Machine-learning estimates, not calculations

| Crystal | Symmetry | Case | Functional | Remark | Result |
|---|---|---|---|---|---|
| 4H-SiC | P63mc | B-on-C substitution and Lu substituting for C side by side | ML-HSE06 | - | Fermi-level-dependent binding energy at the valence band's top 1.14 eV |
| alpha-Ge | - | complex of a lithium interstitial and an extra, interstitial sodium atom | ML-HSE06 | - | charge-conserving binding energy for Li_i(+1) + Na_i(+1) + 2 e⁻ → Li_i–Na_i(0) 0.05 eV |
| monoclinic HfO2 | P21/c | As replacing a Hf atom paired with a Cu interstitial | surrogate HSE06 | - | binding energy of the -4 complex 0.86 eV |
| zinc-blende GaAs | F-43m | W on Ga's site next to interstitial H | ML-estimated HSE06 | - | neutral-state association energy 1.7 eV |
| InGaZnO4 | P2/m | zirconium replacing a zinc atom beside substitutional titanium on the zinc sublattice, an ordered alloy | surrogate HSE06 | - | binding energy of the complex formed via Ti_Zn(+2) + Zr_Zn(+2) + 2 e⁻ → Ti_Zn–Zr_Zn(+2) -0.7 eV |
| α-quartz SiO2 | - | Be on Si's site next to interstitial N | surrogate HSE06 | - | pair binding energy for a Fermi level at the valence band's top 3.32 eV |
| zinc-blende SiGe | F-43m | V_Si-C_i pair, an ordered alloy | ML-estimated HSE06 | - | reaction energy gain for v_Si(0) + C_i(+1) → v_Si–C_i(+1) 2.42 eV |
| Si3N4 | - | interstitial Te carrying total charge 0, β-phase | ML-r2SCAN | - | migration energy 0.18 eV |
| ZnS | - | I_S + V_S complex in the +1 charge state, zinc-blende | ML-estimated r2SCAN | - | kinetic barrier to long-range diffusion 2.71 eV |
| Hf0.5Zr0.5O2 in hafnia's polar orthorhombic form, with Hf and Zr in alternate (001) planes | - | first-neighbour pair formed by C substituting for O and Ta occupying one Zr site | estimated HSE06 | shallow levels aren't counted | ε(+7/+5) − E_V 2.32 eV |
| silicon | - | Ni interstitial directly beside an extra Ni atom between lattice sites | estimated HSE06 | - | energy lowering upon pairing, Ni_i(0) + Ni_i(0) → Ni_i–Ni_i(0) 0.12 eV |
| quartz-type GeO2 | - | single Cl atom replacing O in the first coordination shell of the Ge vacancy | surrogate HSE06 | - | Fermi-level-dependent binding energy at the host's own trapped hole's level 2.96 eV |
| Si2N2O | - | interstitially diffusing Be in the 0 charge state, orthorhombic | ML-estimated r2SCAN | - | activation energy for migration 1.2 eV |
| zinc-blende BAs | - | +2 state of Cd on the B site paired with a B vacancy | ML-predicted r2SCAN | - | energy barrier for diffusion (excluding formation) 3.47 eV |
| hexagonal La2O3 | P-3m1 | iodine in place of one oxygen atom next to a copper atom at an interstitial site | ML-predicted HSE06 | shallow levels aren't counted | (+5/+3) level measured from the valence band maximum 0.59 eV |
| c-BN | - | P on N's site next to interstitial K | surrogate HSE06 | - | Fermi-level-dependent binding energy at the conduction band's bottom 0.03 eV |